Estimated by a model fitted to DFT

Calculations on rhombohedral As(0001) on a cubic Rb₂Se(111) substrate with surrogate r2SCAN+rVV10 (remark: this method failed a lab check: work of separation) yield a work of separation (WoS) of 0.22 J/m2.

Calculations on I4/m Nb4N5(100) on I4/mcm Co2B(110) with surrogate r2SCAN+rVV10 yield a work of separation (WoS) of 4.02 J/m2.

Calculations on Fm-3m Pd(111) on P-62m Pd2Si(11-21) with surrogate r2SCAN+rVV10 yield a work of separation (WoS) of 3.89 J/m2.

Calculations on Fm-3m Pt(111) on R-3 CaPdF6(11-20) with surrogate r2SCAN+rVV10 (remark: this method failed a lab check: work of separation) yield a work of separation (WoS) of 1.13 J/m2.

With surrogate r2SCAN+rVV10, we obtain for cubic Cu₃Au(100) on a WC-type ZrTe(10-10) substrate a work of separation (WoS) of 1.42 J/m2.

Calculations on hexagonal NdGa₂(0001) on a fcc Ag(110) substrate with surrogate r2SCAN+rVV10 yield a work of separation (WoS) of 2.2 J/m2.

Calculations on cubic Pd₁₃Te₃(111) on a rhombohedral Sr₃P₂O₈(0001) substrate with surrogate r2SCAN+rVV10 (remark: this method failed a lab check: work of separation) yield a work of separation (WoS) of 0.92 J/m2.

With surrogate r2SCAN+rVV10, we obtain for tetragonal ZrAl₃(001) on a tetragonal BaNb₄O₆(001) substrate a work of separation (WoS) of 2.24 J/m2.